Surrogate-model predictions (not first-principles results):

the RhBa₄LiF₁₂(100) surface (I4₁md, #109) was studied in ML-r2SCAN, where its ionization potential equals 5.70 eV. The (311) surface of Sc3Ni2Au (P4/mmm) was studied in ML-PBEsol, where its surface energy equals 1.51 J/m². single-layer WSi₂N₄ in contact with Cu₃Au (111) was studied in ML-r²SCAN+rVV10, where its unrelaxed work of separation equals 0.45 J/m². InSb₂SeS₂I₃ (P2₁/c, #14) was studied in ML-r²SCAN+rVV10, where its hole mass equals 1.74 m_e.